Estimated by a model fitted to DFT

## anatase TiO2, (Li_Ti + Ge_Ti) complex
estimated HSE results
binding energy (positive if they attract) (Fermi level at the host's own trapped hole's level): 0.32 eV

## Si2N2O (Cmc21), manganese hopping between interstitial positions, orthorhombic, +2 charge state
surrogate r²SCAN results
migration barrier: 0.46 eV

## wurtzite BeO (P63mc), As on O's site next to interstitial Li
ML-HSE results
remark: shallow levels aren't counted
transition level above valence band (+1/0): 2.84 eV

## rutile SnO2, (Se_O + As_O) complex
estimated HSE results
remark: shallow levels aren't counted
transition level above valence band (+1/0): 2.1 eV

## zinc-blende Si0.5Ge0.5, (Fe_Si + B_Si) complex, alloy with ordered site occupancy
ML-HSE results
binding energy (positive if they attract) (B_Si(-1) + Fe_Si(+1) → B_Si–Fe_Si(0)): 0.3 eV

## HfZrO4 (Pc), Sr on Zr's site next to a vacancy of Zr, an ordered alloy
ML-HSE results
remark: shallow levels aren't counted
transition level above valence band (0/-2): 1.49 eV

## A-La2O3, defect pair of a vanadium interstitial defect and lanthanum-site zirconium
estimated HSE results
remark: shallow levels aren't counted
transition level above valence band (+4/+3): 2.76 eV

## 4H-SiC, (O_i + Na_i) complex
ML-estimated HSE results
remark: shallow levels aren't counted
transition level below conduction band (+1/-1): 1 eV

## MoS2 (P63/mmc), tellurium hopping between interstitial positions, bulk 2H, neutral
surrogate r²SCAN results
migration barrier: 0.9 eV

## low quartz (SiO2), (Fe_Si + C_Si) complex
ML-estimated HSE results
remark: shallow levels aren't counted
transition level above valence band (0/-1): 2.4 eV

## zinc-blende GaP (F-43m), (Y_Ga + C_Ga) complex
ML-predicted HSE results
remark: shallow levels aren't counted
transition level above valence band (+1/0): 1.52 eV

## AlAs (F-43m), vanadium migration by the interstitial mechanism, zinc-blende, charge +2
ML-r²SCAN results
migration barrier: 1.64 eV

## c-Si, (Be_i + Co_Si) complex
ML-predicted HSE results
binding energy (positive if they attract) (between neutral defects): 0.89 eV

## C (Fd-3m), (Fe_i + F_i) complex
estimated HSE results
remark: shallow levels aren't counted
transition level above valence band (0/-1): 4.8 eV

## wurtzite AlN, (Ni_i + Na_Al) complex
ML-HSE results
binding energy (positive if they attract) (Fermi level at mid-gap): 1.62 eV

## ZnO (P63mc), indium hopping between interstitial positions, wurtzite, +1 charge state
surrogate HSE results
migration barrier: 0.76 eV

## InGaZnO4 (P2/m), (Vac_Ga + Be_In) complex, alloy with ordered site occupancy
ML-HSE results
binding energy (positive if they attract) (between neutral defects): 0.78 eV

## BN (F-43m), chromium hopping between interstitial positions, zinc-blende, +2 charge state
estimated r²SCAN results
migration barrier: 2.4 eV

## monoclinic Ga2O3, (Cl_i + Fe_Ga) complex
ML-predicted HSE results
binding energy (positive if they attract) (between neutral defects): 0.41 eV

## CuAu-type In0.5Ga0.5As, (Mg_In + Ca_Ga) complex, alloy with ordered site occupancy
ML-estimated HSE results
remark: shallow levels aren't counted
transition level above valence band (-1/-2): 0.29 eV

## GaSb (F-43m), beryllium hopping between interstitial positions, zinc-blende, +2 charge state
ML-estimated HSE results
migration barrier: 0.53 eV

## cubic Sc2O3 (Ia-3), (F_i + Se_O) complex
surrogate HSE results
binding energy (positive if they attract) (Se_O(+2) + F_i(+1) → Se_O–F_i(+3)): 2.3 eV

## α-GaN, (Zr_Ga + Ge_Ga) complex
ML-HSE results
binding energy (positive if they attract) (Ge_Ga(+1) + Zr_Ga(+1) → Ge_Ga–Zr_Ga(+2)): -0.42 eV

## LaAlO3 (R-3c), cobalt hopping between interstitial positions, rhombohedral, neutral
surrogate HSE results
migration barrier: 1.35 eV

## monoclinic HfO2 (P21/c), As on Hf's site next to Cu on Hf's site
estimated HSE results
remark: shallow levels aren't counted
transition level above valence band (-1/-2): 2.88 eV

## Y3Al5O12 (Ia-3d), vacancy-assisted diffusion of substitutional arsenic on oxygen sites, garnet, +1 charge state
surrogate HSE results
migration barrier: 2.4 eV

## hexagonal GeO2, (Nb_Ge + Cd_Ge) complex
surrogate HSE results
remark: shallow levels aren't counted
transition level below conduction band (0/-1): 3.5 eV

## Y2O3 (Ia-3), fluorine hopping between interstitial positions, bixbyite, +1 charge state
ML-HSE results
migration barrier: 2.39 eV

## SnO (P4/nmm), palladium hopping between interstitial positions, tetragonal, +2 charge state
ML-estimated HSE results
migration barrier: 0.86 eV

## ZrSiO4 (I41/amd), interstitial N next to interstitial vanadium (V, which isn't a vacancy)
surrogate HSE results
binding energy (positive if they attract) (N_i(-2) + vanadium_i(0) → N_i–vanadium_i(-2)): 1.12 eV

## ZnTe (F-43m), arsenic hopping between interstitial positions, zinc-blende, +1 charge state
ML-estimated r²SCAN results
migration barrier: 0.47 eV

## zinc-blende GaAs, (Ni_i + Be_Ga) complex
surrogate HSE results
binding energy (positive if they attract) (Be_Ga(-1) + Ni_i(+1) → Be_Ga–Ni_i(0)): 0.51 eV